Machine-learning estimates, not calculations

Q: What does surrogate r2SCAN+rVV10 give for hexagonal NbAu<sub>2</sub> (10-10)/rhombohedral CaGa<sub>2</sub>As<sub>2</sub> (10-14) (remark: this method failed a lab check: work of separation)?
A: The work of separation W<sub>sep</sub> is 2.52 J m-2.

Task: estimate the surrogate r2SCAN+rVV10 result for cubic CoAl (100)/cubic ZrO<sub>2</sub> (110) (remark: this method failed a lab check: work of separation).
Answer: work of separation W<sub>sep</sub> 2.52 J m-2